The following values are all machine-learning estimates of the named functional's results, rather than calculations or measurements. Some random noise has been added.

This section concerns a defect pair in ZnTe with interstitial Hf next to Ag occupying one Zn site, whose association energy (energy released on pairing, with all species neutral) in ML-predicted HSE06 is about 2.8 eV.
With ML-predicted HSE06, the binding energy (energy released when two neutral defects form a neutral pair) for orthorhombic Si2N2O containing interstitial Ru and one N atom in an interstitial position as nearest neighbours is 4.71 eV.
When monolayer MoTe2 with an adsorbed Ti atom sitting right next to an extra Pt atom on the monolayer (remark: all defects neutral) is treated with ML-predicted HSE06, the defect-pair binding energy is about 2.70 eV.
Question: For Al substituting for Si and the O_i defect in adjacent positions in the hafnon, HfSiO4 lattice, what is the pair binding strength (energy by which the neutral pair lies below its separate neutral constituents) in ML-predicted HSE06? Answer: 1.16 eV.
With exchange and correlation described by ML-predicted HSE06, the binding energy for zinc-blende ZnSe with interstitial Pt sitting right next to the Fe-on-Zn substitution (remark: all defects neutral) is about 1.7 eV.
Based on ML-predicted HSE06, the pair binding energy for an extra Ta atom between lattice sites next to the Zr_i defect in bixbyite Sc2O3 (remark: all defects neutral) is estimated at 1.1 eV.
Going by ML-predicted HSE06, the defect-defect binding energy for an interstitial Mo atom next to Cl at an interstitial site in ZnS (F-43m) (remark: all defects neutral) should be about 3.3 eV.
